Surrogate-model predictions

With ML-predicted r2SCAN+rVV10, we obtain for tetragonal Ta2Se(001) on top of monoclinic Y2Si2O7(110) (remark: this method failed a lab check: work of separation) a work of separation of 0.43 J/m2. With ML-predicted r2SCAN+rVV10, we obtain for tetragonal Ba2CaWO6(112) on top of rhombohedral RbHoO2(0001) a work of separation of 0.25 J/m2. Calculations on orthorhombic Mo2C(010) on top of C15 HfMo2(110) with ML-predicted r2SCAN+rVV10 yield a work of separation of 5.22 J/m2. With ML-predicted r2SCAN+rVV10, we obtain for hexagonal Co(0001) on top of cubic Fe(100) a work of separation of 4.65 J/m2. Calculations on Cmc21 K2S3(100) on P2/c ScNbO4(110) with ML-predicted r2SCAN+rVV10 yield a work of separation of 0.57 J/m2. With ML-predicted r2SCAN+rVV10, we obtain for the HfO2(−111) (baddeleyite type)–Be(0001) interface (remark: this method failed a lab check: a work of adhesion's change between two substrates) a work of separation of 1.18 J/m2. With ML-predicted r2SCAN+rVV10, we obtain for trigonal BaZnO2(10-10) on top of cubic CeO2(111) a work of separation of 1.24 J/m2. Calculations on P63/mmc PtSb(10-10) on P63/mmc Sr(10-11) with ML-predicted r2SCAN+rVV10 yield a work of separation of 1.94 J/m2.